Machine-learning estimates for known or invented materials.

Task: estimate the ML-r2SCAN with HSE06 band edges result for the Pr$_\text{Ca}$ defect in MnCa$_{2}$P$_{2}$ (space group Ibam) (remark: further charges may be stable; 4f levels left out).
Answer: charge-state transition level (+/0) referenced to the VBM 1.61 eV

Q: What does ML-DD-RSH-CAM give for the v$_\text{O}$ defect in Sr$_{3}$PoO$_{6}$ (space group P2$_{1}$/c) (remark: further charges may be stable)?
A: The charge-state transition level (+/0) referenced to the VBM is 2.89 eV.

Q: What does ML-r2SCAN with HSE06 band edges give for the N$_\text{O}$ defect in scandium orthotantalate (space group P2/c) (remark: further charges may be stable)?
A: The charge-state transition level (+/0) referenced to the VBM is 1.83 eV.

Q: What does ML-HSE06 give for interstitial H in Hf3ZrS8 (space group R-3m) (remark: further charges may be stable)?
A: The charge-state transition level (+/0) referenced to the VBM is 1.69 eV.

Task: estimate the ML-HSE06 result for the O$_\text{N}$ defect in AlInN$_{2}$ (space group Pmc2$_{1}$) (remark: further charges may be stable).
Answer: charge-state transition level (+/0) referenced to the VBM 2.51 eV

Task: estimate the ML-DD-RSH-CAM result for F vacancy in BaCa3F8 (space group Pm-3m) (remark: further charges may be stable).
Answer: charge-state transition level (+/0) referenced to the VBM 8.76 eV

Q: What does ML-HSE06 give for the P$_\text{Se}$ defect in bismuth diselenide (space group C2/m) (remark: further charges may be stable)?
A: The charge-state transition level (+/0) referenced to the VBM is 0.22 eV.

Q: What does ML-r2SCAN with HSE06 band edges give for the Cr$_\text{As}$ defect in tetragonal arsenic anhydride (remark: further charges may be stable)?
A: The charge-state transition level (+/0) referenced to the VBM is 1.72 eV.

Q: What does ML-r2SCAN with HSE06 band edges give for Ce on Zn's site in ZnGeP2 (space group I-42d) (remark: further charges may be stable)?
A: The charge-state transition level (+/0) referenced to the VBM is 1.67 eV.

Q: What does ML-HSE06 give for the Br$_\text{O}$ defect in Pb$_{6}$WO$_{12}$B$_{2}$ (space group Cmcm) (remark: further charges may be stable)?
A: The charge-state transition level (+/0) referenced to the VBM is 2.55 eV.

Task: estimate the ML-r2SCAN with HSE06 band edges result for the O$_\text{i}$ defect in PaRbOS$_{2}$ (space group P2$_{1}$/m) (remark: further charges may be stable).
Answer: charge-state transition level (+/0) referenced to the VBM 0.72 eV

Task: estimate the ML-HSE06 result for the S$_\text{Cd}$ defect in Hg$_{7}$Cd$_{4}$Be$_{21}$S$_{32}$ (space group P4$_{2}$) (remark: further charges may be stable).
Answer: charge-state transition level (+/0) referenced to the VBM 0.75 eV

Q: What does ML-HSE06 give for Zr on Lu's site in Lu2O3 (space group R-3c) (remark: further charges may be stable)?
A: The charge-state transition level (+/0) referenced to the VBM is 5.24 eV.

Q: What does ML-DD-RSH-CAM give for the v$_\text{Cl}$ defect in radtkeite Hg$_{3}$S$_{2}$ICl (remark: further charges may be stable)?
A: The charge-state transition level (+/0) referenced to the VBM is 2.41 eV.

Q: What does ML-r2SCAN+rVV10 with HSE06 band edges give for Pm on Ca's site in Ca2MgAs2 (space group Cmc21) (remark: further charges may be stable; 4f levels left out)?
A: The charge-state transition level (+/0) referenced to the VBM is 1.84 eV.

Task: estimate the ML-r2SCAN with HSE06 band edges result for Au substituting for N in Ca₃GaN₃ (space group P2₁/c) (remark: further charges may be stable).
Answer: charge-state transition level (+/0) referenced to the VBM 1.27 eV

Q: What does ML-HSE06 give for the Mg$_\text{In}$ defect in In$_{4}$CdP$_{4}$Se (space group R3m) (remark: further charges may be stable)?
A: The charge-state transition level (+/0) referenced to the VBM is 0.01 eV.

Q: What does ML-r2SCAN with HSE06 band edges give for As on U's site in LiTlUS3 (space group Cmcm) (remark: further charges may be stable)?
A: The charge-state transition level (+/0) referenced to the VBM is 0.78 eV.

Task: estimate the ML-r2SCAN with HSE06 band edges result for the Cl$_\text{O}$ defect in Pu$_{3}$NiCs$_{2}$O$_{12}$ (space group P-1) (remark: further charges may be stable).
Answer: charge-state transition level (+/0) referenced to the VBM 1.41 eV

Task: estimate the ML-HSE06 result for the Ga$_\text{Cd}$ defect in Ag$_{4}$Ga$_{4}$Cd$_{3}$ZnSe$_{12}$ (space group Cm) (remark: further charges may be stable).
Answer: charge-state transition level (+/0) referenced to the VBM 1.12 eV

Task: estimate the ML-HSE06 result for the O$_\text{Se}$ defect in barium monoselenide (space group Fm-3m) (remark: further charges may be stable).
Answer: charge-state transition level (+/0) referenced to the VBM 0.19 eV

Q: What does ML-r2SCAN with HSE06 band edges give for interstitial H in YF3 (space group P63/m) (remark: further charges may be stable)?
A: The charge-state transition level (+/0) referenced to the VBM is 6.74 eV.

Q: What does ML-r2SCAN with HSE06 band edges give for the v$_\text{Sn}$ defect in dicalcium stannate (space group Imma) (remark: further charges may be stable)?
A: The charge-state transition level (+/0) referenced to the VBM is 1.22 eV.

Task: estimate the ML-r2SCAN with HSE06 band edges result for the O(i) defect in Cs1 O12 Se2 Ta3 (space group P-3m1) (remark: further charges may be stable).
Answer: charge-state transition level (+/0) referenced to the VBM 1.70 eV

Task: estimate the ML-r2SCAN with HSE06 band edges result for the v$_\text{Li}$ defect in Al$_{2}$LiO$_{2}$N (space group Cmc2$_{1}$) (remark: further charges may be stable).
Answer: charge-state transition level (+/0) referenced to the VBM 0.61 eV

Q: What does ML-HSE06 give for the Sr$_\text{Ag}$ defect in Ag$_{4}$Rb$_{2}$S$_{3}$ (space group C2/m) (remark: further charges may be stable)?
A: The charge-state transition level (+/0) referenced to the VBM is 0.88 eV.

Task: estimate the ML-DD-RSH-CAM result for the In$_\text{Te}$ defect in In$_{2}$Ca$_{2}$Te$_{3}$ (space group R-3m) (remark: further charges may be stable).
Answer: charge-state transition level (+/0) referenced to the VBM 0.12 eV

Q: What does ML-HSE06 give for F on S's site in NbS3 (space group P-1) (remark: further charges may be stable)?
A: The charge-state transition level (+/0) referenced to the VBM is 0.33 eV.

Q: What does ML-HSE06 give for Zn vacancy in CsZn4As3 (space group P4/mmm) (remark: further charges may be stable)?
A: The charge-state transition level (+/0) referenced to the VBM is 0.02 eV.

Q: What does ML-DD-RSH-CAM give for O vacancy in C4H14Cl2N2O (space group C2/c) (remark: further charges may be stable)?
A: The charge-state transition level (+/0) referenced to the VBM is 3.37 eV.

Q: What does ML-r2SCAN with HSE06 band edges give for a vanadium substitutional on Mg in MgNa$_{4}$TeO$_{6}$ (space group C2) (remark: further charges may be stable)?
A: The charge-state transition level (+/0) referenced to the VBM is 3.31 eV.

Q: What does ML-r2SCAN+rVV10 with HSE06 band edges give for the Pm$_\text{Pb}$ defect in lead monosulfide (space group Fm-3m) (remark: further charges may be stable; 4f levels left out)?
A: The charge-state transition level (+/0) referenced to the VBM is 0.78 eV.